These calculated values have been blurred a little, so none is exact.

For the arsenic–bismuth complex (As_Ge–Bi_Ge) in Ge, the (+2/0) level relative to the valence band maximum expected from approximate DFT-r2SCAN is 0.01 eV.
Next is the bismuth–vacancy complex (Bi_Si–V_Si) in Si, where approximate DFT-HSE06 puts the (+1/0) level relative to the valence band maximum at about 0.1 eV.
Using approximate DFT-r2SCAN, we find that the (-2/-3) level relative to the valence band maximum for As on Si's site next to a vacancy of Si in zinc-blende SiGe (F-43m, an ordered alloy) (remark: As_Si–v_Si(-2) can rearrange into a lower defect; As_Si–v_Si(-3) can rearrange into a lower defect) is 0.96 eV.
For the gallium–potassium complex (Ga_Si–K_i) in α-quartz O2Si, approximate PBE0 gives the (+1/0) level relative to the valence band maximum as about 1.0 eV.
